Machine-learning estimates, not calculations

Formula; Space group; System; Functional; Remark; Result
monoclinic hafnium(IV) oxide; -; defect pair of a Ni-for-Hf substitution and a Ti-for-Hf substitution; surrogate HSE06; shallow levels aren't counted; transition level above valence band (+1/0) 0.58 eV
monoclinic ZrO2; P21/c; In on Zr's site next to Si on Zr's site; ML-estimated HSE06; shallow levels aren't counted; transition level above valence band (-2/-3) 5.05 eV
molybdenite (moly disulfide); P6₃/mmc, no. 194; defect pair of an Y-for-Mo substitution and Li in an interstitial position; ML-HSE06; shallow levels aren't counted; transition level above valence band (0/-1) 0.3 eV
bixbyite diindium trioxide; Ia3̄, no. 206; defect pair of a Ca-for-In substitution and a S-for-O substitution; ML-predicted HSE06; shallow levels aren't counted; transition level above valence band (+5/+3) 1.11 eV
disilicon dinitride oxide; Cmc2₁, no. 36; defect pair of an As-for-Si substitution and a La-for-Si substitution; ML-HSE06; shallow levels aren't counted; transition level above valence band (0/-2) 4.5 eV